ML-DFT (r2SCAN) predicts that MgHg4Se4S in Imm2 has a hole effective mass of 0.71 mₑ.
ML-DFT (r2SCAN) predicts that a dilute Ti solute in Mo in Im-3m has a solution energy relative to the elemental solute of -0.98 eV.